| compound | theory | remark | effective work function [eV] |
|---|---|---|---|
| crystalline NbZrN$_2$/Al$_2$O$_3$ interface | ML-DFT (r2SCAN) | a learned potential made the glass; this method failed a lab check | 4.08 |
| crystalline WZrN$_2$/HfO$_2$ interface | ML-DFT (r2SCAN) | a learned potential made the glass; this method failed a lab check | 4.37 |
| crystalline Mo$_3$ScN$_4$/HfSiO$_4$ interface | ML-DFT (r2SCAN) | a learned potential made the glass; this method failed a lab check | 3.98 |
| NOs/Al$_2$O$_3$ interface | ML-DFT (r2SCAN) | a learned potential made the glass; this method failed a lab check | 4.54 |
| crystalline Si$_3$MoC$_4$/ZrO$_2$ interface | ML-DFT (r2SCAN) | a learned potential made the glass; this method failed a lab check | 3.94 |
| FeNi/HfO$_2$ interface | ML-DFT (r2SCAN) | a learned potential made the glass; this method failed a lab check | 4.26 |
| Os$_3$Pt/HfO$_2$ interface | ML-DFT (r2SCAN) | a learned potential made the glass; this method failed a lab check | 4.60 |
| crystalline Nb3YC4 on amorphous Al2O3 with 7 O/nm² between them | ML-DFT (r2SCAN) | a learned potential made the glass; this method failed a lab check | 4.12 |
| Sn$_3$Pb/ZrO$_2$ interface | ML-DFT (r2SCAN) | a learned potential made the glass; this method failed a lab check | 4.25 |
| PtIr on amorphous ZrO2 | ML-DFT (r2SCAN) | a learned potential made the glass; this method failed a lab check | 4.99 |
| crystalline Cr$_3$AlN$_4$/Al$_2$O$_3$ interface | ML-DFT (r2SCAN) | a learned potential made the glass; this method failed a lab check | 3.73 |
| crystalline Ti$_3$Tl/HfO$_2$ interface | ML-DFT (r2SCAN) | a learned potential made the glass; this method failed a lab check | 3.68 |